Provenance: each value below was estimated by a machine-learned model emulating the named method, and none was calculated or measured. Some random noise has been added.

Entry for F on Si's site next to interstitial Cr in zinc-blende SiGe (F-43m, an ordered alloy): ML-predicted hybrid DFT (HSE06) association energy (neutral defects, isolated defects minus complex) = 2.3 eV.
Note on the TiN(001)/α-MoB-type WB(112) junction incorporating 0.44 ML of F (remark: this method has passed no lab check, and failed one on pairs that react): relaxed work of separation (impurity left on the energetically preferred surface) with ML-predicted r2SCAN+rVV10 is 0.6 J m⁻².
If ML-predicted hybrid DFT (HSE06) is used for a Sb–C defect pair (Sb_O–C_i) in θ-aluminum(III) oxide, the resulting binding energy (positive if they attract) (between neutral defects) is 1.6 eV.
The ML-predicted DFT (r2SCAN) result for the interfacial dopant segregation energy of an interface between Ta₂C and Ge(111) containing substitutional N on the Ge site (remark: an idealized interface) is about -2.9 eV.
Note on a Ru interstitial defect complexed with a Sb-on-O substitution (Ru_i–Sb_O) in wurtzite BeO (P63mc): pairing energy (positive means attraction) for neutral pair from neutral constituents with ML-predicted hybrid DFT (HSE06) is 4.2 eV.
Our ML-predicted hybrid DFT (HSE06) estimate of the binding energy (positive if they attract) (between neutral defects) for a pair made of an interstitial Pd atom and a substitutional Ca impurity at the Si site in 3C-silicon carbide is 3.2 eV.
